A fitted model's guesses for possibly hypothetical materials:

Cs2KPo4Ta [I-42m]; ML-r2SCAN+rVV10; formation energy per atom -0.75 eV per atom
Ba4Bi3LiO12 [Im-3m]; ML-r²SCAN; G-modulus 63 GPa
Au2Ga2LaPrZr [I4/mmm]; ML-r2SCAN, quasi-harmonic to first order; mean linear thermal expansion coefficient at 300 K from r2SCAN 11.8 ppm/K
Ta6Si2O11 [P-421m], (100) surface, from the bulk band edges; ML-r²SCAN; ionisation energy 4.73 eV